Rough figures, taken from calculations and perturbed at random

2H-AlN, Ga_Al substitution paired with an extra, interstitial N atom; approximate HSE06; defect-pair binding energy for Ga_Al(0) + N_i(0) → Ga_Al–N_i(0) -0.1 eV
β-Ga2O3, Hf at a site normally held by Ga adjacent to N on the O sublattice; approximate HSE06; binding energy of the +3 complex -0.82 eV
monoclinic ZrO2 (P21/c), La_Zr-Mg_Zr pair; approximate HSE06; pair binding energy for a Fermi level at mid-gap -0.13 eV
wurtzite GaN, nearest-neighbor pair of P replacing a N atom and Be replacing a Ga atom; approximate HSE06 (remark: Be_Ga–P_N can rearrange into a lower defect); binding energy (positive if they attract) (Be_Ga(0) + P_N(+1) → Be_Ga–P_N(+1)) 1.97 eV
2H-MoS2 (P63/mmc), Cl-on-S substitution adjacent to the P-on-S substitution; approximate HSE06; binding energy at E_F = the conduction band's bottom 0.09 eV